Estimated by a model fitted to DFT

ML-r²SCAN+rVV10 run on NiMnSb (110) on SrGd2O4 (001) (remark: this method failed a lab check: work of separation) finished: work of interfacial separation = 1.31 J m-2
ML-r²SCAN+rVV10 run on Al (111)/scheelite-type HfGeO4 (112) interface (remark: this method failed a lab check: a work of adhesion's change between two substrates) finished: work of separation (WoS) = 2.03 J m-2
ML-r²SCAN+rVV10 run on Ga (010)/orthorhombic perovskite-type YAlO3 (010) interface (remark: this method failed a lab check: a work of adhesion's change between two substrates) finished: work of separation (WoS) = 1.84 J m-2
ML-r²SCAN+rVV10 run on PdGa (100) on Pt2Ge (10-10) finished: work of interfacial separation = 2.89 J m-2
ML-r²SCAN+rVV10 run on Pm-3m YPd3(110) on R-3m B(11-20) (remark: this method failed a lab check: work of separation) finished: work of interfacial separation = 3.17 J m-2
ML-r²SCAN+rVV10 run on MgCu2 (111) on CuAu (001) finished: work of interfacial separation = 3.32 J m-2
ML-r²SCAN+rVV10 run on MgO (100) on BaCeO3 (001) finished: work of interfacial separation = 0.85 J m-2
ML-r²SCAN+rVV10 run on Pd (001)/bismite-type Bi2O3 (010) interface (remark: this method failed a lab check: a work of adhesion's change between two substrates) finished: work of separation (WoS) = 1.11 J m-2
ML-r²SCAN+rVV10 run on IrO2 (100) on PtTe (0001) finished: work of interfacial separation = 0.77 J m-2
ML-r²SCAN+rVV10 run on Bi (0001)/rock salt-type KCl (110) interface (remark: this method failed a lab check: a work of adhesion's change between two substrates) finished: work of separation (WoS) = 0.23 J m-2
ML-r²SCAN+rVV10 run on Pna21 BiInO3(110) on F-43m GaAs(100) finished: work of interfacial separation = 0.93 J m-2
ML-r²SCAN+rVV10 run on Nb(110) on InTaO4(−111) (wolframite structure) (remark: this method failed a lab check: a work of adhesion's change between two substrates) finished: work of separation (WoS) = 2.59 J m-2
ML-r²SCAN+rVV10 run on PdCu3 (110) on monoclinic BiVO4 (010) (remark: this method failed a lab check: work of separation) finished: work of interfacial separation = 1.32 J m-2
ML-r²SCAN+rVV10 run on AlN (10-10) on KNdTe2 (10-14) finished: work of interfacial separation = 1.17 J m-2
ML-r²SCAN+rVV10 run on Fm-3m NbN(100) on Pm-3m YbHg(100) finished: work of interfacial separation = 2.05 J m-2
ML-r²SCAN+rVV10 run on In (101) on RuAl2 (001) (remark: this method failed a lab check: work of separation) finished: work of interfacial separation = 1.89 J m-2
ML-r²SCAN+rVV10 run on Hf5Si3 (10-10) on HoRh (110) finished: work of interfacial separation = 3.32 J m-2
ML-r²SCAN+rVV10 run on MgAl2O4 (111) on Ca3V2O8 (11-2) finished: work of interfacial separation = 2.07 J m-2
ML-r²SCAN+rVV10 run on YOF (0001) on rhombohedral Ga2O3 (0001) finished: work of interfacial separation = 0.53 J m-2
ML-r²SCAN+rVV10 run on PbSe (110) on KCl (110) finished: work of interfacial separation = 0.62 J m-2
ML-r²SCAN+rVV10 run on P63/mmc Pt2B(10-10) on Pm-3n Mo3Ge(111) finished: work of interfacial separation = 4.55 J m-2
ML-r²SCAN+rVV10 run on Zr3AlN (010) on CoB (001) finished: work of interfacial separation = 4.56 J m-2
ML-r²SCAN+rVV10 run on Pnna GeAsSe(001) on P213 RuGe(100) finished: work of interfacial separation = 1.07 J m-2
ML-r²SCAN+rVV10 run on Mn2Au (001) on Ti6Ge5 (110) finished: work of interfacial separation = 3.26 J m-2
ML-r²SCAN+rVV10 run on Fm-3m Cu(110) on I-42d SiO2(101) (remark: this method failed a lab check: work of separation) finished: work of interfacial separation = 1.72 J m-2
ML-r²SCAN+rVV10 run on Fe (110)/O-ended delafossite-type PtCoO2 (0001) interface (remark: this method has passed no lab check, and failed one on pairs that react) finished: work of separation (WoS) = 4.05 J m-2
ML-r²SCAN+rVV10 run on As (0001) on BAs (111)A (remark: this method failed a lab check: work of separation) finished: work of interfacial separation = 1.3 J m-2
ML-r²SCAN+rVV10 run on ZrRu (110) on Y4C5 (110) finished: work of interfacial separation = 2.58 J m-2
ML-r²SCAN+rVV10 run on NbSb2 (10-1) on MoB2 (01-12) finished: work of interfacial separation = 1.98 J m-2
ML-r²SCAN+rVV10 run on Pd (111) on Zn (10-10) finished: work of interfacial separation = 3.84 J m-2
ML-r²SCAN+rVV10 run on K2MgH4 (001) on Mg2NF (001) finished: work of interfacial separation = 0.82 J m-2
ML-r²SCAN+rVV10 run on Ba3SnO (100) on K3OI (100) (remark: this method failed a lab check: work of separation) finished: work of interfacial separation = 1.35 J m-2